Mg₆Sn₂N in Fm-3m by ML-r2SCAN → incompressibility 58 GPa
Zn3Fe2Ge2HfN8 in Pna21 by ML-r2SCAN → incompressibility 174 GPa